Surrogate-model predictions for possibly hypothetical materials

ML-r2SCAN meta-GGA run on MnAl2 intermetallic (Pnma) finished: bulk modulus K = 90 GPa
ML-r2SCAN+rVV10 run on Cs7SiAs7S15 (P1) finished: bulk modulus K = 13.6 GPa